{"formula": "ReAl2", "sg": "Fddd", "xc": "ML-r2SCAN meta-GGA", "estimated band gap [eV]": 0.00}
{"formula": "triclinic Au2FeF8", "sg": "P1, triclinic", "xc": "ML-r²SCAN+U", "estimated band gap [eV]": 0.60}
{"formula": "Mg3Ru in contact with amorphous SiO2", "xc": "ML-r2SCAN meta-GGA", "remark": "a learned potential made the glass; this method failed a lab check", "effective work function [eV]": 3.26}
{"formula": "Ta3Mn2Ge13N17", "sg": "Pm-3m", "xc": "ML-r2SCAN meta-GGA", "bulk modulus [GPa]": 201}